Estimates, from a fitted model

Typical value at room temperature, ML-estimated highest phonon frequency ω_max of CsPO₃ [Pbcm, orthorhombic]: 1216 cm⁻¹
The ML-estimated highest phonon frequency of Al0.12Ga0.38In0.5P0.8Sb0.2 at room temperature is 405 cm⁻¹.
Slide 4: niobium gallium arsenide (Nb₃Ga₆As₄) at a glance
ML-estimated highest optical mode frequency: 305 cm-1